Surrogate-model predictions

Formula & Functional & Remark & W$_{sep}$ [J/m2] \\
\hline
orthorhombic ThS$_{2}$(001) with a rhombohedral Ni$_{3}$Se$_{2}$(10$\bar{1}$1) overlayer & estimated r²SCAN+rVV10 & this method failed a lab check: work of separation & 0.82 \\
orthorhombic Ru$_{2}$Si(001) with a tetragonal Fe$_{2}$B(101) overlayer & estimated r²SCAN+rVV10 & - & 4.27 \\
orthorhombic CsS(011) with a cubic HoTe(100) overlayer & estimated r²SCAN+rVV10 & this method failed a lab check: work of separation & 0.3 \\
Pm-3m PdCu3(100) on Fd-3m C(100) & estimated r²SCAN+rVV10 & this method failed a lab check: work of separation & 4.08 \\
monoclinic Cu$_{2}$GeS$_{3}$(010) with a monoclinic Cu$_{2}$SiSe$_{3}$(010) overlayer & estimated r²SCAN+rVV10 & - & 1.13 \\
trigonal Ac$_{2}$O$_{3}$(0001) with an orthorhombic Ag$_{5}$SbS$_{4}$(110) overlayer & estimated r²SCAN+rVV10 & - & 0.88 \\
orthorhombic PtGe$_{2}$(010) with a cubic YPd$_{3}$(111) overlayer & estimated r²SCAN+rVV10 & - & 2.6 \\
Pt(111) on VN(110) (rock salt structure) & estimated r²SCAN+rVV10 & this method has passed no lab check, and failed one on pairs that react & 3.41 \\
tetragonal Ta$_{3}$B$_{2}$(100) with a tetragonal TiAl(110) overlayer & estimated r²SCAN+rVV10 & - & 4.03 \\
orthorhombic ScSi(010) with a trigonal Zr$_{5}$Te$_{6}$(11$\bar{2}$0) overlayer & estimated r²SCAN+rVV10 & - & 1.69 \\
orthorhombic Ba$_{2}$In$_{2}$O$_{5}$(100) with a cubic NaCl(100) overlayer & estimated r²SCAN+rVV10 & - & 0.41 \\
F-43m NbRuSb(100) on P-3m1 HfS2(0001) & estimated r²SCAN+rVV10 & - & 1.09 \\
tetragonal CdAs$_{2}$(100) with a hexagonal Nb$_{2}$AlC(0001) overlayer & estimated r²SCAN+rVV10 & this method failed a lab check: work of separation & 3.17 \\
hexagonal K$_{3}$P(10$\bar{1}$0) with a hexagonal MoC(11$\bar{2}$0) overlayer & estimated r²SCAN+rVV10 & this method failed a lab check: work of separation & 1.21 \\
orthorhombic NiSb$_{2}$(110) with a W(111) (Im$\bar{3}$m) overlayer & estimated r²SCAN+rVV10 & - & 3.67 \\
trigonal Ta$_{2}$C(0001) with a cubic PrCd(111) overlayer & estimated r²SCAN+rVV10 & - & 2.96 \\
hexagonal MoC(10$\bar{1}$0) with a tetragonal In(001) overlayer & estimated r²SCAN+rVV10 & - & 1.89 \\
P3112 V6C5(0001) on P63/mmc Ti(0001) & estimated r²SCAN+rVV10 & - & 6.47 \\
cubic Pd(100) with an orthorhombic SrSn(010) overlayer & estimated r²SCAN+rVV10 & - & 2.36 \\
tetragonal Na$_{4}$OI$_{2}$(001) with a cubic LaMg$_{3}$(111) overlayer & estimated r²SCAN+rVV10 & this method failed a lab check: work of separation & 0.36 \\
orthorhombic Cu$_{3}$Ge(100) with an orthorhombic TaNi$_{3}$(100) overlayer & estimated r²SCAN+rVV10 & - & 4.02 \\
cubic Ca$_{2}$Ta$_{2}$O$_{7}$(100) with an orthorhombic Cd$_{2}$GeAs$_{4}$(001) overlayer & estimated r²SCAN+rVV10 & - & 0.82 \\
Im-3m Fe(110) on Pnnm CaCl2(100) & estimated r²SCAN+rVV10 & this method failed a lab check: work of separation & 0.76 \\
cubic Co$_{2}$MnGa(110) with a cubic CuAu$_{3}$(110) overlayer & estimated r²SCAN+rVV10 & - & 3.22 \\